Surrogate-model predictions

Q: What does ML-predicted hybrid DFT (HSE06) give for W on Ga's site next to interstitial H in zinc-blende GaSb (F-43m)?
A: The E_bind (W_Ga[+1] + H_i[+1] -> (W_Ga–H_i)[+2], positive if bound) is 0.11 eV.

Task: estimate the estimated hybrid DFT (HSE06) result for Br replacing O next to a Mn interstitial in rutile germanium(IV) oxide.
Answer: E_bind (E_F = E_v + E_g/2, positive if bound) -0.79 eV

Q: What does ML-hybrid DFT (HSE06) give for Ge replacing In next to P replacing O in bixbyite diindium trioxide?
A: The E_bind (E_F = E_v + E_g/2, positive if bound) is -0.11 eV.

Task: estimate the estimated hybrid DFT (HSE06) result for N on O's site next to Zr on Si's site in HfSiO4 (I41/amd).
Answer: E_bind (N_O[0] + Zr_Si[0] -> (N_O–Zr_Si)[0], positive if bound) 0.07 eV

Q: What does ML-hybrid DFT (HSE06) give for As on N's site next to interstitial Cl in Si2N2O (Cmc21)?
A: The E_bind (As_N[0] + Cl_i[0] -> (As_N–Cl_i)[0], positive if bound) is 0.91 eV.

Task: estimate the ML-estimated hybrid DFT (HSE06) result for substitutional B next to substitutional S in diamond cubic elemental silicon.
Answer: E_bind (neutral pair from neutral constituents, positive if bound) 1.4 eV

Q: What does ML-hybrid DFT (HSE06) give for Ca replacing Y next to a F interstitial in cubic yttrium sesquioxide?
A: The E_bind (Ca_Y[-1] + F_i[0] -> (Ca_Y–F_i)[-1], positive if bound) is 0.29 eV.

Task: estimate the ML-hybrid DFT (HSE06) result for Sc replacing C next to a N interstitial in 4H-carborundum.
Answer: E_bind (neutral pair from neutral constituents, positive if bound) 1.54 eV